Estimates from a network trained on simulations for known or invented materials

compound & symmetry & case & method & surface formation energy [J/m2] \\
\hline
Ba3O2Te & Cmcm & (100)-oriented surface & ML-r2SCAN+rVV10 & 0.5 \\